Machine-learning estimates, not calculations

We ran ML-estimated HSE06 on an extra Li atom between lattice sites next to I on the O sublattice in HfO2 (Pca21) and found that its binding energy (attraction positive) for I_O(-1) + Li_i(-2) → I_O–Li_i(-3) is 0.68 eV. When a Mo atom occupying a Ga site beside substitutional Ag on the Ga sublattice in β-Ga2O3 is calculated with ML-predicted HSE06, the energy gain upon Ag_Ga(-2) + Mo_Ga(+2) → Ag_Ga–Mo_Ga(0) is 1.73 eV. We ran ML-HSE06 on a Li atom occupying a Zr site next to W on the Zr site in baddeleyite (ZrO2) and found that its energy lowering upon pairing, Li_Zr(-3) + W_Zr(0) → Li_Zr–W_Zr(-3) is 0.17 eV.